Estimates for ideal, clean interfaces

At the estimated r2SCAN+rVV10 level, monoclinic ZnSiO3(100) covered by L12 NbRh3(111) (remark: this method failed a lab check: work of separation) shows an interfacial work of separation of 1.9 J/m^2.
At the estimated r2SCAN+rVV10 level, Fm-3m HfB12(111) on Pm-3m HfRu(111) shows an interfacial work of separation of 5.5 J/m^2.
At the estimated r2SCAN+rVV10 level, orthorhombic Sr2Sn(100) covered by Chevrel-phase Mo3Te4(10-11) (remark: this method failed a lab check: work of separation) shows an interfacial work of separation of 1.5 J/m^2.